At the ML-r2SCAN+rVV10 level, amorphous As9Ge2Sb3S86 (remark: a learned potential made the glass) shows a formation energy E_f of 0.02 eV atom⁻¹.
According to ML-DFT-r2SCAN, a Fe3Zn(101) slab (space group P4/mmm) has a surface energy σ of 2.20 J/m².
At the ML-HSE06 with spin–orbit coupling level, In0.6875Ga0.3125As0.8125Sb0.1875/AlAs0.5Sb0.5 grown on GaSb(001) (remark: this method failed a lab check) shows a valence band offset of In0.6875Ga0.3125As0.8125Sb0.1875 with respect to AlAs0.5Sb0.5 of 0.20 eV.
According to ML-DFT-r2SCAN, amorphous Mg46Si39Sc15 oxide (remark: a learned potential made the glass) has an energy of formation of -3.05 eV atom⁻¹.
At the ML-r2SCAN+rVV10 with HSE06 band edges level, Al (100) on BaO2 (001), fit 2 (remark: this method failed a lab check) shows an n-type barrier height of 2.26 eV.
At the ML-DFT-HSE06 level, Rb6CeCrPbSe8 (space group Cmm2) shows an electronic contribution to the dielectric constant of 4.85.
At the ML-r2SCAN+rVV10 level, a ScHgN2(001) slab (space group I-42d) shows a work function Φ of 4.92 eV.
According to ML-r2SCAN with HSE06's shift, amorphous W62P23Sr15 oxide (remark: a learned potential made the glass; this method failed a lab check) has a predicted optical band gap E_g from the Tauc plot of 4.30 eV.
At the ML-DFT-r2SCAN level, the (101) surface of LiTaWO6 (space group P-421m) (from the bulk band edges) shows an ionization energy of 7.84 eV.
At the ML-r2SCAN+U level, NiCoAlO4 (space group P4122) (remark: without LO-TO splitting) shows a top zone-centre optical mode of 746 cm⁻¹.
At the ML-DFT-r2SCAN level, a solid solution of gold in aluminum at a temperature of 450 K shows a segregation free energy at grain boundaries (ΔF_seg) of -0.46 eV.
According to ML-r2SCAN+rVV10, In0.29Sn0.25Si0.24Al0.22O1.745 glass (remark: a learned potential made the glass) has a density (d) of 4.98 g/cm^3.
According to ML-DFT-r2SCAN, Al47PbSi16 (space group I4/mmm) has a heat of formation of 0.15 eV atom⁻¹.
At the ML-DFT-r2SCAN level, sodium disilicate (space group Ccc2) shows an ε_s of 4.98.
At the ML-DFT-PBEsol level, Ir3ZnIn (space group P213) shows a heat of formation of -0.04 eV atom⁻¹.
At the ML-r2SCAN+rVV10 level, the TiRu (100)/MgAu (110) interface (remark: this method failed a lab check) shows a W_sep of 3.07 J/m².